Be5SeS4 (No. 119) by ML-DFT-r2SCAN => electronic dielectric permittivity εel (r2SCAN meta-GGA) 5.1
PbHf0.25Sn0.75O3/NaTaO3 on Ba0.5Pb0.5TiO3(001) by an ML model of a dielectric-dependent hybrid+SOC (remark: this method failed a lab check) => hole barrier from PbHf0.25Sn0.75O3 into NaTaO3 0.7 eV